Estimated by a model fitted to DFT

[surrogate r2SCAN+rVV10] Rh2P (100)/Y3Ge5 (011): work of separation = 4.34 J/m²
[surrogate r2SCAN+rVV10] HfMo2 (111)/Li2S (111) (remark: this method failed a lab check: work of separation): work of separation = 1.28 J/m²
[surrogate r2SCAN+rVV10] I4/mmm NbGa3(101) on Pm-3m Cu3Au(100): work of separation = 3.16 J/m²
[surrogate r2SCAN+rVV10] SrAg5 (0001)/hexagonal C (0001): work of separation = 0.47 J/m²
[surrogate r2SCAN+rVV10] Au(001) on NbN(110) (rock salt structure) (remark: this method has passed no lab check, and failed one on pairs that react): work of separation = 2.54 J/m²
[surrogate r2SCAN+rVV10] Fm-3m Al(100) on Pm-3n Mo3Ge(110): work of separation = 4.58 J/m²
[surrogate r2SCAN+rVV10] Ti5Se4 (110)/Nb3B2 (111): work of separation = 2.71 J/m²
[surrogate r2SCAN+rVV10] Pd (110)/MoP2 (111): work of separation = 3.65 J/m²
[surrogate r2SCAN+rVV10] Fm-3m LaSe(100) on I4/mmm Pt2Si(100): work of separation = 2.32 J/m²
[surrogate r2SCAN+rVV10] TaC (100)/hexagonal C (0001): work of separation = 0.63 J/m²
[surrogate r2SCAN+rVV10] Ibam SiS2(100) on P212121 BaGeO3(001): work of separation = 0.2 J/m²
[surrogate r2SCAN+rVV10] NbIr (101)/SnSe2 (0001) (remark: this method failed a lab check: work of separation): work of separation = 2.86 J/m²
[surrogate r2SCAN+rVV10] P4132 Ta3Al2C(110) on P42/mnm RuIn3(101) (remark: this method failed a lab check: work of separation): work of separation = 3.17 J/m²
[surrogate r2SCAN+rVV10] Ba3Nb2O8 (0001)/tetragonal HfO2 (101): work of separation = 0.61 J/m²
[surrogate r2SCAN+rVV10] Cs2ZrCl6 (110)/Ga7Te10 (01-12): work of separation = 0.26 J/m²
[surrogate r2SCAN+rVV10] Zn (0001) on InTaO4 (−111) (remark: this method failed a lab check: a work of adhesion's change between two substrates): work of separation = 0.74 J/m²
[surrogate r2SCAN+rVV10] WSi2 (001)/NaTlO2 (10-14) (remark: this method failed a lab check: work of separation): work of separation = 3.58 J/m²
[surrogate r2SCAN+rVV10] Co (0001) on Sr-terminated SrVO3 (001) (remark: this method has passed no lab check, and failed one on pairs that react): work of separation = 1.26 J/m²
[surrogate r2SCAN+rVV10] P6/mmm LaGa2(10-12) on Im-3m Ta(110): work of separation = 2.88 J/m²
[surrogate r2SCAN+rVV10] YAg (110)/β-W (110): work of separation = 3.46 J/m²
[surrogate r2SCAN+rVV10] P42/mnm CoGa3(001) on Pbam PbZrO3(001) (remark: this method failed a lab check: work of separation): work of separation = 1.45 J/m²
[surrogate r2SCAN+rVV10] TmAu (110)/PrH2 (111): work of separation = 1.53 J/m²
[surrogate r2SCAN+rVV10] BaAg5 (10-10)/NaNO3 (11-20) (remark: this method failed a lab check: work of separation): work of separation = 0.92 J/m²
[surrogate r2SCAN+rVV10] P6/mmm TaB2(0001) on I-42m Cu2CdGeTe4(103) (remark: this method failed a lab check: work of separation): work of separation = 3.02 J/m²
[surrogate r2SCAN+rVV10] Re (0001) on IrO2 (110) (remark: this method has passed no lab check, and failed one on pairs that react): work of separation = 3.49 J/m²
[surrogate r2SCAN+rVV10] Nb2GaC (0001)/Cr2AlC (10-10): work of separation = 3.25 J/m²
[surrogate r2SCAN+rVV10] Nb (110) on N-terminated Ti3AlN (111) (remark: this method has passed no lab check, and failed one on pairs that react): work of separation = 4.44 J/m²
[surrogate r2SCAN+rVV10] Ni2Si (100)/GeAsSe (001) (remark: this method failed a lab check: work of separation): work of separation = 1.21 J/m²
[surrogate r2SCAN+rVV10] P-62m TaN(10-10) on Im-3m W(110): work of separation = 4.76 J/m²
[surrogate r2SCAN+rVV10] MgO (100)/CdSiAs2 (110): work of separation = 0.29 J/m²
[surrogate r2SCAN+rVV10] MoC (10-10)/HfSiO4 (110) (remark: this method failed a lab check: work of separation): work of separation = 0.86 J/m²
[surrogate r2SCAN+rVV10] Cr2O3 (01-12)/AlN (11-20): work of separation = 3.74 J/m²